Estimates, from a fitted model

# ML-estimated Debye temperature [K]; ML-estimated highest optical phonon frequency [cm⁻¹]; ML-estimated average volume per atom [Å³]
Zn2Na3SbO6, 477 613 11.17
CaSi2Ru2, 377 434 16.91
P-1 Ca3SrSb2O9, 469 739 13.59
Tm0.5Lu0.5SbS, 246 280 23.0
BiNiZr, 258 225 19.42
Rh8In9Lu26, 195 194 24.0
Sc0.92Mg0.08, 347 250 24.7
Fd-3m NbV2, 320 349 15.35
Ni2NbB2, 558 735 9.92
Pd4NdF, 279 292 16.36
NaAlH2S2O9, 510 2225 10.48
Zn4K10Si4S17, 241 579 25.3
Pbcn MnK2SO4Cl3, 210 1205 20.8
Sn3EuPd, 192 175 24.9
Nb0.8Os0.2Co0.8Sb, 331 297 17.90
Cu11Na3, 293 260 14.71